Estimates for ideal, clean interfaces

Compound  Method  Remark  Work of separation [J/m²]
hexagonal AuSn(10-10)/orthorhombic Sn2S3(001) junction  ML-estimated r²SCAN+rVV10  this method failed a lab check: work of separation  0.38
tetragonal FePt(001)/CsCl-type ThTe(111) junction  ML-estimated r²SCAN+rVV10  -  3.39
cubic TaIr3(111)/cubic InSb(111)A junction  ML-estimated r²SCAN+rVV10  this method failed a lab check: work of separation  2.5
Cu(111)/Na2O(111) interface  ML-estimated r²SCAN+rVV10  this method failed a lab check: a work of adhesion's change between two substrates  0.6